AlAs/Si0.03125Ge0.96875 on GaAs(001) | ML-HSE06+SOC (remark: this method failed a lab check) | ΔEc (Si0.03125Ge0.96875 relative to AlAs): 0.0 eV